Q: What does an ML model of the study of adsorption in HSE06+D4 (starting from r²SCAN's structures) give for a (110)-oriented Ni4CuSb3 surface (space group #229)?
A: The energy of adsorption of hydrogen from D4-corrected HSE06 is -0.49 eV.

Task: estimate the ML model of the study of adsorption in HSE06 (starting from r²SCAN's structures) result for the (201) surface of TiNb3C4 (space group Cmmm).
Answer: hybrid-DFT (HSE06) adsorption energy for *O 0.50 eV

Q: What does ML-DFT (r2SCAN) give for the (001) surface of La8Ru2In (space group C2/m)?
A: The r2SCAN Ead(NH3) is -0.84 eV.

Q: What does an ML model of the study of adsorption in HSE06 (starting from r²SCAN+rVV10's structures) give for a (110)-oriented Hf2ScOs4Rh surface (space group #225)?
A: The hybrid-DFT (HSE06) adsorption energy for *O is -1.77 eV.